formula & functional & valence offset (film less substrate) [eV] \\
\hline
tetragonal Bi₂MgO₆(101) on a trigonal CaZn₂As₂(101̄1) substrate & ML-r²SCAN+rVV10 with HSE06 band edges & -2.05 \\
P4/nmm BiOF(001) on R3m BaTiO3(11-20) & ML-r²SCAN+rVV10 with HSE06 band edges & -0.49 \\